Calculated results with some random noise added

When an empty O lattice site and K at a site normally held by Sn on neighbouring sites in tetragonal SnO is calculated with approximate HSE06, the binding energy (positive if they attract) (between neutral defects) is 0.26 eV. We ran approximate r2SCAN on B(i) in charge state +1 in bulk 2H-WSe2 and found that its kinetic barrier to long-range diffusion (within the (0 0 1) plane) is 0.76 eV. We ran approximate HSE06 on a vacant O site next to an extra H atom between lattice sites in hexagonal GeO2 and found that its neutral complex dissociation energy is 0.96 eV. When substitutional Mg on the Al site with N substituting for O as its nearest neighbour in α-Al2O3 (R-3c) is calculated with approximate HSE06, the binding energy for Mg_Al(-1) + N_O(+2) → Mg_Al–N_O(+1) is 1.64 eV. When Be at a Ga site paired with In replacing a Ga atom in β-Ga2O3 is calculated with approximate HSE06, the binding energy (positive if they attract) (Be_Ga(0) + In_Ga(0) → Be_Ga–In_Ga(0)) is 0.04 eV. We ran approximate HSE06 on the Si_Hf-V_Zr pair in Hf0.5Zr0.5O2 in hafnia's polar orthorhombic form, with Hf and Zr in alternate (001) planes (remark: Si_Hf–v_Zr(0) can rearrange into a lower defect; the host may rearrange around Si_Hf–v_Zr(0); Si_Hf–v_Zr can rearrange into a lower defect; v_Zr(0) can rearrange into a lower defect; the host may rearrange around v_Zr(0); v_Zr can rearrange into a lower defect) and found that its neutral binding energy is 0.41 eV. We ran approximate HSE06 on Sc on Al's site next to Ti on Al's site in wurtzite AlN (P63mc) and found that its defect-pair binding energy for Sc_Al(0) + Ti_Al(0) → Sc_Al–Ti_Al(0) is 0.09 eV. We ran approximate HSE06 on Ga on Mg's site next to Sc on Mg's site in rock-salt MgO and found that its binding energy (attraction positive) for Ga_Mg(+1) + Sc_Mg(+1) → Ga_Mg–Sc_Mg(+2) is -0.23 eV. When N(C) diffusing via V(C), q = +1 in SiC (3C) is calculated with approximate HSE06, the migration enthalpy (in all three dimensions) is 3.98 eV. We ran approximate HSE06 on a complex of a Mg_In substitution and a Si_In substitution in cubic InP (F-43m) and found that its binding energy for all-neutral constituents is 1.69 eV. We ran approximate HSE06 on N on P's site next to N on P's site in zinc-blende GaP (remark: at or just beyond a band edge in HSE06) and found that its -1/-2 ionization level above the VBM is 2.03 eV. We ran approximate HSE06 on the C_O-F_i pair in monoclinic ZrO2 (remark: C_O–F_i(-1) can rearrange into a lower defect; the host may rearrange around C_O–F_i(-1); C_O–F_i can rearrange into a lower defect) and found that its ε(-1/-3) − E_V is 3.51 eV. We ran approximate HSE06 on a nearest-neighbor pair of a H_i interstitial and a vacancy on the hafnium site in monoclinic HfO2 (P21/c) (remark: the host may rearrange around v_Hf–H_i(0); the host may rearrange around v_Hf(0)) and found that its binding energy of the neutral pair is 5.2 eV. We ran approximate HSE06 on a fluorine atom occupying an oxygen site paired with yttrium in place of one zirconium atom in zircon-type ZrSiO4 (remark: the host may rearrange around F_O–Y_Zr(-2); the host may rearrange around F_O(-1)) and found that its binding energy for E_F pinned at the host's own trapped electron's level is -0.26 eV. When N on O's site next to a vacancy of Y in bixbyite Y2O3 is calculated with approximate HSE06, the binding energy (positive if they attract) (N_O(+2) + v_Y(-1) → N_O–v_Y(+1)) is 5.58 eV. We ran approximate HSE06 on a single H interstitial and a single F atom replacing O on neighbouring sites in sinoite (Si2N2O) (remark: the host may rearrange around F_O–H_i(0)) and found that its transition level above valence band (0/-2) is 4.99 eV. When a B atom occupying a Ga site in wurtzite GaN is calculated with approximate HSE06, the +1/0 ionization level above the VBM is 0.43 eV. When the 1NN complex of Al substituting for Ti with a vacancy left by a missing O atom in rutile TiO2 (P42/mnm) is calculated with approximate HSE06 (remark: sensitive to the host's soft mode), the binding energy (positive if they attract) (Al_Ti(0) + v_O(+2) → Al_Ti–v_O(+2)) is 0.19 eV. When the Se-on-Si substitution adjacent to the O interstitial in silicon is calculated with approximate HSE06, the energy lowering upon pairing, Se_Si(+1) + O_i(0) → Se_Si–O_i(+1) is 0.6 eV. We ran approximate HSE06 on the nearest-neighbour configuration of N at a site normally held by B and a single O atom replacing N in bulk hexagonal BN (remark: the host may rearrange around N_B(-1)) and found that its binding energy (positive if they attract) (N_B(-1) + O_N(0) → N_B–O_N(-1)) is 4.35 eV. We ran approximate HSE06 on a nearest-neighbor pair of interstitial Li and substitutional Ga on the As sublattice in zinc-blende GaAs and found that its energy released by the reaction Ga_As(-2) + Li_i(+1) → Ga_As–Li_i(-1) is 0.7 eV. We ran approximate HSE06 on a single Si vacancy next to substitutional Hf on the Si site in β-Si3N4 (P63/m) (remark: Hf_Si–v_Si(0) can rearrange into a lower defect; the host may rearrange around Hf_Si–v_Si(0); Hf_Si–v_Si can rearrange into a lower defect; v_Si can rearrange into a lower defect) and found that its pair binding energy (Hf_Si(0) + v_Si(0) → Hf_Si–v_Si(0)) is 1.62 eV. When the 1NN complex of P occupying one Si site with a vacancy left by a missing Si atom in α-quartz SiO2 (P3221) is calculated with approximate HSE06 (remark: P_Si–v_Si(-1) has rearranged away from the named sites; the host may rearrange around P_Si–v_Si(-1); the host may rearrange around v_Si(-2)), the energy lowering upon pairing, P_Si(+1) + v_Si(-2) → P_Si–v_Si(-1) is 3.5 eV. When the +3 state of Sb atom at an interstitial site in orthorhombic YF3 is calculated with approximate HSE06, the kinetic barrier to long-range diffusion (along [0 1 0]) is 1.18 eV.